{"formula": "BaAgBi2Zn", "sg": "P3m1", "xc": "ML-r2SCAN", "N(EF) [per eV per atom]": 0.426}
{"formula": "Nb3ZnCu2NiRh5", "sg": "Pmma", "xc": "ML-r2SCAN", "N(EF) [per eV per atom]": 0.343}